Estimated by a model fitted to DFT

ML-HSE06 run on SiC (space group P63mc), zirconium hopping via vacancies, 4H, on Si's site, paired with a vacancy of Si, charge 0 finished: kinetic barrier to long-range diffusion = 5.54 eV
ML-HSE06 run on ZrO2, interstitial I atoms [+1], monoclinic finished: migration barrier = 1.89 eV